# Output of a DFT surrogate for materials that may not exist (not first-principles results)

We ran ML-GGA-PBEsol on MgCoIn₂ [Cm] and found that its crystallographic density Dx is 7.0 g cm⁻³.